Estimated by a model fitted to DFT

Crystal & Space group & System & Method & Result \\
\hline
monoclinic HfO2 & P21/c & Se on the O site beside a Ca atom occupying a Hf site & estimated HSE06 & binding energy when E_F lies at the host's own trapped hole's level 1.56 eV \\
4H-SiC & P63mc & nearest-neighbor pair of Sc on the C site and a Cl atom occupying a C site & ML-predicted HSE06 & binding energy (positive if they attract) (Fermi level at mid-gap) 1.62 eV \\
wurtzite GaN & - & nearest-neighbour configuration of Ta substituting for Ga and C at a site normally held by N & ML-predicted HSE06 & binding energy of the neutral pair 2.98 eV \\
monoclinic ZrO2 & - & Ag_Zr-K_Zr complex & ML-predicted HSE06 & binding energy associated with Ag_Zr(-2) + K_Zr(-3) → Ag_Zr–K_Zr(-5) -0.26 eV \\